Machine-learning estimates, not calculations

## cubic ZnAl2O4(110) with a monoclinic Pt3Si(10-1) overlayer
surrogate r2SCAN+rVV10 results
remark: this method failed a lab check: work of separation
work of separation W_sep: 1.51 J/m^2

## tetragonal LaOF(101) with a cubic Ge(111) overlayer
surrogate r2SCAN+rVV10 results
work of separation W_sep: 1.21 J/m^2

## WC-type MoP(10-10) with a monoclinic NbTe2(20-1) overlayer
surrogate r2SCAN+rVV10 results
work of separation W_sep: 0.62 J/m^2

## orthorhombic Pd3Te2(010) with a CsCl-type SmRh(100) overlayer
surrogate r2SCAN+rVV10 results
work of separation W_sep: 3.02 J/m^2

## orthorhombic YGe(001) with an orthorhombic LaRh(111) overlayer
surrogate r2SCAN+rVV10 results
work of separation W_sep: 1.98 J/m^2

## orthorhombic Co2Si(001) with a monoclinic Hf2Te(100) overlayer
surrogate r2SCAN+rVV10 results
work of separation W_sep: 2.88 J/m^2

## P63/mmc Re(10-10) on Cmcm ZrSi(010)
surrogate r2SCAN+rVV10 results
work of separation W_sep: 4.59 J/m^2

## hexagonal AuSn(10-10) with a tetragonal Ti2N(111) overlayer
surrogate r2SCAN+rVV10 results
work of separation W_sep: 2.69 J/m^2

## orthorhombic As2O5(101) with a fcc Cu(111) overlayer
surrogate r2SCAN+rVV10 results
remark: this method failed a lab check: work of separation
work of separation W_sep: 1.55 J/m^2

## tetragonal CaO2(001) with a hexagonal CdS(10-10) overlayer
surrogate r2SCAN+rVV10 results
work of separation W_sep: 0.4 J/m^2

## cubic ZrB12(111) with a B2 TbMg(111) overlayer
surrogate r2SCAN+rVV10 results
work of separation W_sep: 4.19 J/m^2

## orthorhombic CaSc2O4(001) with a cubic BP(110) overlayer
surrogate r2SCAN+rVV10 results
work of separation W_sep: 1.59 J/m^2

## P4/mmm CuAu(001) on P42/mnm RuO2(110)
surrogate r2SCAN+rVV10 results
work of separation W_sep: 2.46 J/m^2

## orthorhombic CaSO4(100) with a hexagonal LaSeF(0001) overlayer
surrogate r2SCAN+rVV10 results
work of separation W_sep: 0.48 J/m^2

## orthorhombic AgCu2PS4(010) with a hexagonal VB2(10-11) overlayer
surrogate r2SCAN+rVV10 results
remark: this method failed a lab check: work of separation
work of separation W_sep: 1.26 J/m^2

## fcc Pt(111) with a monoclinic CoGe(001) overlayer
surrogate r2SCAN+rVV10 results
work of separation W_sep: 3.72 J/m^2

## TiN(001)/C49-structured HfSi2(111) stack
surrogate r2SCAN+rVV10 results
remark: this method has passed no lab check, and failed one on pairs that react
work of separation W_sep: 1.56 J/m^2

## cubic Rb2SnCl6(110) with an AlB2-type YSi2(10-10) overlayer
surrogate r2SCAN+rVV10 results
remark: this method failed a lab check: work of separation
work of separation W_sep: 0.28 J/m^2

## trigonal Tm2O2S(0001) with an α-Ti3SiC2(0001) overlayer
surrogate r2SCAN+rVV10 results
remark: this method failed a lab check: work of separation
work of separation W_sep: 2.71 J/m^2

## cubic CaSe(100) with a hexagonal YCuO2(11-22) overlayer
surrogate r2SCAN+rVV10 results
work of separation W_sep: 0.85 J/m^2

## Cu(001)/FeSi-structured RhSi(001) stack
surrogate r2SCAN+rVV10 results
remark: this method has passed no lab check, and failed one on pairs that react
work of separation W_sep: 2.86 J/m^2

## WC-type ZrTe(11-20) with a hexagonal TaS2(0001) overlayer
surrogate r2SCAN+rVV10 results
work of separation W_sep: 1.26 J/m^2

## orthorhombic W2C(101) with a hexagonal Zr3Al3C5(0001) overlayer
surrogate r2SCAN+rVV10 results
work of separation W_sep: 3.58 J/m^2

## R-3m KTbS2(10-14) on I-42d CdSnAs2(110)
surrogate r2SCAN+rVV10 results
work of separation W_sep: 0.49 J/m^2